Surrogate-model predictions

estimated HSE06 run on β-Ga2O3 (C2/m), La-on-Ga substitution directly beside substitutional Ti on the Ga site finished: binding energy when E_F lies at the host's own trapped hole's level = -0.04 eV
ML-HSE06 run on zinc-blende CdTe (F-43m), Mg_Cd-Mn_i pair finished: binding energy (Fermi level at the conduction band's bottom) = 0.1 eV